Within ML-r2SCAN+U on a learned potential's paths, Y vacancy diffusion in monoclinic BaSrYWO6 (P2) (ion charge: 2, path: the easiest) is found to have a diffusion energy barrier of 2.88 eV.

Li migration by the vacancy mechanism in Cs2KLi3Mg3Br12 (Cm) (charge: 1, path: the easiest) was studied in ML-r2SCAN+rVV10 on a learned potential's paths, where its diffusion energy barrier equals 0.39 eV.

Within ML-r2SCAN+rVV10 on a learned potential's paths, Ba migration by the interstitial mechanism in Ba4Bi2O (I4/mmm) (charge: 2, path: the easiest) is found to have a diffusion energy barrier of 0.66 eV.

In migration by the vacancy mechanism in AgMg2InSe4 (Cm) (charge: 2, path: the easiest) was studied in ML-r2SCAN+rVV10 on a learned potential's paths, where its diffusion energy barrier equals 0.74 eV.